crystal  space group  method  predicted band gap E$_{g}$ [eV]
Zr$_{2}$ON$_{2}$  I$\bar{4}$2m  ML-DFT-HSE06  2.67
SrCa$_{3}$GeSi  P2$_{1}$/m  ML-DFT-HSE06  0.68
Li$_{2}$NiTeO$_{6}$  P$\bar{3}$1c  ML-DFT-HSE06  3.33
Ba$_{2}$Cl$_{3}$F$_{13}$  P1  ML-DFT-HSE06  5.22